According to ML-r2SCAN, the neutral boron vacancy in rhombohedral tantalum niobium boride (Ta₂NbB₆) (space group R-3m) (in the boron-rich limit) has an energy of formation of -0.10 eV.

According to ML-r2SCAN+U, the neutral oxygen vacancy in monoclinic MgVSiO₅ (space group P2₁/c) (in the oxygen-rich limit) has an energy of formation of 4.04 eV.

According to ML-r2SCAN, a neutral N vacancy in Mn2FeGaN (space group C2/m) (N-rich) has an energy of formation of 1.49 eV.

At the ML-r2SCAN+rVV10 level, the neutral barium vacancy in cubic Ba₂Y₃NiBi₂As (space group Fm-3m) (in the barium-rich limit) shows an energy of formation of 1.44 eV.

At the ML-r2SCAN level, the neutral tellurium vacancy in rhombohedral MoTe₁₅O₄₈ (space group R-3) (in the tellurium-rich limit) shows an energy of formation of 9.54 eV.

At the ML-r2SCAN level, the neutral indium vacancy in orthorhombic Ba₄Mg₆In₆Ni₆O₃₁ (space group Pna2₁) (in the indium-rich limit) shows an energy of formation of 7.13 eV.

At the ML-r2SCAN level, the neutral carbon vacancy in orthorhombic protactinium tungsten carbide (PaWC₂) (space group Pnma) (in the carbon-rich limit) shows an energy of formation of 1.13 eV.

At the ML-r2SCAN level, the neutral yttrium vacancy in cubic Y₁₁Mg₃Ni intermetallic (space group Ia-3) (in the yttrium-rich limit) shows an energy of formation of 1.52 eV.

According to ML-r2SCAN, the neutral oxygen vacancy in orthorhombic PdGe₂O₆ (space group Pnnm) (in the oxygen-rich limit) has an energy of formation of 2.48 eV.

According to ML-r2SCAN, the neutral oxygen vacancy in orthorhombic NbO₂Cl (space group Pnma) (in the oxygen-rich limit) has an energy of formation of 4.91 eV.

According to ML-r2SCAN, the neutral manganese vacancy in monoclinic Ni₂Mn₈Mg intermetallic (space group C2/m) (in the manganese-rich limit) has an energy of formation of 1.19 eV.

According to ML-r2SCAN, the neutral nitrogen vacancy in tetragonal O₃Ir₂B₂N₃ (space group I4/mmm) (in the nitrogen-rich limit) has an energy of formation of 1.92 eV.